compound  method  remark  formation energy [eV/atom]
non-crystalline Ge20Sb23Te51S6  ML-r²SCAN+rVV10  a learned potential made the glass  0.01
a-Co85Ni6B9  ML-r2SCAN  a learned potential made the glass  0.09
non-crystalline 50La2O3·41.3SiO2·8.7Al2O3  ML-r²SCAN+rVV10  a learned potential made the glass  -3.55
non-crystalline 95.3WO3·4.7B2O3  ML-r²SCAN+rVV10  a learned potential made the glass  -2.21
non-crystalline 92.3Al2O3·7.7SiO2  ML-r²SCAN+rVV10  a learned potential made the glass  -3.21
non-crystalline 59SiO2·25HfO2·16TiO2  ML-r²SCAN+rVV10  a learned potential made the glass  -3.19
non-crystalline Sb10S90  ML-r²SCAN+rVV10  a learned potential made the glass  0.04
amorphous In59Ti27Sn14 oxide  ML-r²SCAN+rVV10  a learned potential made the glass  -2.23
non-crystalline Al89Hf9O2 (2.831 g/cm3)  ML-r²SCAN+rVV10  a learned potential made the glass  0.08
amorphous Mg64Ta36 oxynitride with 25% N  ML-r²SCAN+rVV10  a learned potential made the glass  -2.53
amorphous Ti71Ba29 oxide  ML-r²SCAN+rVV10  a learned potential made the glass  -3.39
non-crystalline Ge50As16Sb34  ML-r²SCAN+rVV10  a learned potential made the glass  0.15